Estimates from a network trained on simulations for known or invented materials.

Crystal, Space group, Case, Theory, Formation energy E_f [eV]
Cd2P2O7, P-1, "neutral P vacancy, P-rich", ML-r2SCAN, 11.79